Machine-learning estimates, not calculations

Q: What does surrogate r2SCAN+rVV10 give for tetragonal V3B2(110) on an orthorhombic silver sulfate (011) substrate (remark: this method failed a lab check: work of separation)?
A: The work of interfacial separation is 2.65 J m-2.